ML estimates for materials that may not exist (not calculations)

trigonal LaBiSnO₆ (P3̄1c) was studied in ML-DFT (r2SCAN), where its direction-averaged coefficient of linear thermal expansion (CLTE) at 300 K equals 4.7 10⁻⁶/K. 2L-HfTiTe₄ was studied in ML-r²SCAN+rVV10 (remark: this method failed a lab check), where its work of separation W_sep equals 0.338 J/m². the PdBi₂/ML α-In₂Se₃ (octahedral indium down) junction was studied in ML-r²SCAN+rVV10 with HSE06 band edges (remark: this method failed a lab check), where its n-type barrier height equals -0.50 eV. Within ML-r²SCAN+rVV10, Zr₀.₆₄Ti₀.₂Ge₀.₁₆O₂ glass (remark: a learned potential made the glass) is found to have a Young's modulus E of 125 GPa. Within ML-r²SCAN on a learned potential's paths, migration of the Bi vacancy in tetragonal BiNO₄ (I4₁/a) (ion charge: 3, path: the easiest) is found to have a migration energy barrier of 2.61 eV. Within ML-DFT (r2SCAN), monoclinic Co₇Ge (C2/m) is found to have a Drude plasma energy ħΩ_p of 5.17 eV. Within an ML model of the study of a defect (r²SCAN, against HSE06's band edges, with one trapped carrier's self-interaction removed), vanadium-site Zr in monoclinic Cu₂V₂O₇ (copper pyrovanadate) (C2/c) (remark: further charges may be stable) is found to have an energy of formation of the defect with the Fermi energy at the gap centre, in the growth limit that favours it of 2.34 eV. Within ML-r²SCAN with HSE06 band edges, the interface between Y₃Si₅ and aluminum nitride (0001̄) (remark: this method failed a lab check) is found to have an n-type barrier height of 2.04 eV. a film of crystalline IrMo on amorphous alumina was studied in ML-DFT (r2SCAN) (remark: a learned potential made the glass; this method failed a lab check), where its Φ_m,eff equals 4.77 eV. Within ML-r²SCAN+rVV10, orthorhombic AgAsO(SO₃)₂ (Cmcm) is found to have a hole effective mass of 4.0 mₑ. Within ML-r²SCAN+rVV10, Al₀.₆₅Si₀.₁₉Mg₀.₁₆O₁.₅₁₅ glass (remark: a learned potential made the glass) is found to have a mass density (ρ) of 2.96 g/cm^3. ScNi2Ge2 (I4/mmm) was studied in ML-DFT (r2SCAN), where its Drude plasma energy ħΩ_p equals 4.82 eV. rhodium (111) on hafnium germanate (001) (scheelite structure) was studied in ML-r²SCAN+rVV10 (remark: this method failed a lab check), where its W_sep equals 1.35 J/m². trigonal La₂SeS₂ (P3̄m1) was studied in ML-DFT (r2SCAN), where its incompressibility equals 64 GPa. monoclinic Hf₃WC₂N₄(102̄) (Pm) was studied in ML-DFT (r2SCAN), where its E_vac − E_F equals 3.80 eV. Within ML-DFT (r2SCAN), Co4Ni4PtAl (Cmmm) is found to have a G-modulus of 94 GPa.